Machine-learning estimates for possibly hypothetical materials (not simulated directly)

We ran ML-r2SCAN on Au4InSb (C2/m) and found that its ρλ along the worst axis is 16 ×10⁻¹⁶ Ω m².
We ran ML-r2SCAN on Al4Cu9Sr (I4/mcm) and found that its ρλ along the worst axis is 16 ×10⁻¹⁶ Ω m².
When Zn3Cu8Sr3 (Immm) is calculated with ML-r2SCAN, the ρλ along the worst axis is 22 ×10⁻¹⁶ Ω m².
When Hf3Zr2TaN6 (C2/m) is calculated with ML-r2SCAN, the ρλ along the worst axis is 10 ×10⁻¹⁶ Ω m².
When CaMg2Ge (P4/nmm) is calculated with ML-r2SCAN, the ρλ along the worst axis is 259 ×10⁻¹⁶ Ω m².
We ran ML-r2SCAN on Sr3Sn3BSb3Pd3Rh5 (Cm) and found that its ρλ along the worst axis is 53 ×10⁻¹⁶ Ω m².
When Sc18Ti12Sn10Pd5 (P4/mbm) is calculated with ML-r2SCAN, the ρλ along the worst axis is 86 ×10⁻¹⁶ Ω m².
When Nd2AuTa4Sb (P-6m2) is calculated with ML-r2SCAN, the ρλ along the worst axis is 40 ×10⁻¹⁶ Ω m².
We ran ML-r²SCAN+rVV10 on VZr2Se4 (C2/m) and found that its ρλ along the worst axis is 86 ×10⁻¹⁶ Ω m².
We ran ML-r²SCAN+rVV10 on MgZrPd (P4/nmm) and found that its ρλ along the worst axis is 20 ×10⁻¹⁶ Ω m².
We ran ML-r2SCAN on AlPd2La2 (C2/m) and found that its ρλ along the worst axis is 29 ×10⁻¹⁶ Ω m².
We ran ML-r2SCAN on AlBa4 (I4/m) and found that its ρλ along the worst axis is 77 ×10⁻¹⁶ Ω m².
We ran ML-r2SCAN on Ir3Ga4Al (P-4n2) and found that its ρλ along the worst axis is 53 ×10⁻¹⁶ Ω m².
When Rh2AlO6 (P42/mnm) is calculated with ML-r2SCAN, the ρλ along the worst axis is 73 ×10⁻¹⁶ Ω m².
We ran ML-r2SCAN on Y3LiN (R-3m) and found that its ρλ along the worst axis is 79 ×10⁻¹⁶ Ω m².
When In2Cu3Ba2 (C2/m) is calculated with ML-r2SCAN, the ρλ along the worst axis is 45 ×10⁻¹⁶ Ω m².
We ran ML-r2SCAN on Rh2Pd9Ag5Ga4La2 (C2) and found that its ρλ along the worst axis is 30 ×10⁻¹⁶ Ω m².
When CdRhPd2 (C2) is calculated with ML-r2SCAN, the ρλ along the worst axis is 16 ×10⁻¹⁶ Ω m².
When In12Te3Sb (P4/mmm) is calculated with ML-r2SCAN, the ρλ along the worst axis is 18 ×10⁻¹⁶ Ω m².
We ran ML-r2SCAN on HfPdLaGe2 (I-4m2) and found that its ρλ along the worst axis is 31 ×10⁻¹⁶ Ω m².
When CuMn2TiTaMgB2 (P3) is calculated with ML-r2SCAN, the ρλ along the worst axis is 60 ×10⁻¹⁶ Ω m².
We ran ML-r2SCAN on In5BaSiGeC2 (P63/mmc) and found that its ρλ along the worst axis is 56 ×10⁻¹⁶ Ω m².
We ran ML-r2SCAN on Ba4Zn4Ga12Ag3Au (I-4) and found that its ρλ along the worst axis is 41 ×10⁻¹⁶ Ω m².
We ran ML-r2SCAN on Al4MgLa (P6/mmm) and found that its ρλ along the worst axis is 36 ×10⁻¹⁶ Ω m².